Ni3P(110) [I-4] on TaC(100) [Fm-3m]
functional: ML-r2SCAN+rVV10
remark: this method failed a lab check
work of separation: 2.49 J/m²

Ta5N6(0001) [P6_3/mcm] on CdS(10-10) [P6_3mc]
functional: ML-r2SCAN+rVV10
remark: this method failed a lab check
work of separation: 1.76 J/m²

KMgF3(100) [Pm-3m] on Bi2TeO6(110) [Cmce], fit 2
functional: ML-r2SCAN+rVV10
remark: this method failed a lab check
work of separation: 0.86 J/m²

NaBr(100) [Fm-3m] on MgAl2O4(110) [Fd-3m], fit 2
functional: ML-r2SCAN+rVV10
remark: this method failed a lab check
work of separation: 0.54 J/m²

Fd-3m Ge(110) on Pnma La2TiO5(001)
functional: ML-r2SCAN+rVV10
remark: this method failed a lab check
work of separation: 1.29 J/m²

Ti2AlC(0001) [P6_3/mmc] on ZrO2(111) [Fm-3m]
functional: ML-r2SCAN+rVV10
remark: this method failed a lab check
work of separation: 2.68 J/m²

NiAl(110) [Pm-3m] on NbP(001) [I4_1md]
functional: ML-r2SCAN+rVV10
remark: this method failed a lab check
work of separation: 3.79 J/m²

AlInAs2(112) [P-4m2] [zincblende (110)] on BN(110) [F-43m]
functional: ML-r2SCAN+rVV10
remark: this method failed a lab check
work of separation: 0.37 J/m²